| Formula | Space group | Case | Functional | Remark | Result |
|---|---|---|---|---|---|
| As3Co2Ir3 | P4mm | - | ML-r2SCAN meta-GGA | - | modulus of rigidity (G) 76 GPa |
| ScNiGa2–GaAs(100) interface | - | - | ML-r2SCAN with HSE06 band edges | this method failed a lab check | barrier height Φ_Bn 0.4 eV |
| K0.5Na0.5NbO3/LaScO3 on CaSnO3(001) | - | - | an ML model of a dielectric-dependent hybrid with spin–orbit coupling | this method failed a lab check | conduction band offset of LaScO3 with respect to K0.5Na0.5NbO3 3.2 eV |
| AlAsO4 (aluminum arsenate) | C222_1 | (110)-oriented surface | ML-RPBE | - | E_ads(N) from RPBE 2.6 eV |